Estimates, from a fitted model

ML-estimated shear sound velocity [km/s]:
Mg3P1.5Sb0.5 (P-3m1) = 3.0
O7SbPr3 = 3.3
RhZr3 (Cmcm) = 1.8
Mg2Si0.7584Ge0.0316Sn0.2Sb0.01 = 4.2
Zr0.59Ta0.41 = 1.5
Mg2.98Tm0.02As2 = 2.8
Mn2CdN2O6 = 2.3
Sr3Cr2(TiO4)3 = 4.2
TbIO = 1.9
Cu2SiO4 = 3.3
Mg2Si0.49Sn0.5P0.0015Bi0.0085 = 3.6
Mo3Fe0.6Ru0.4 = 3.2
PdSrO3 = 3.0
Er0.4Dy0.6 = 1.7
Li3K2SiP3 = 3.4
Ru2Rh3Br15 = 1.4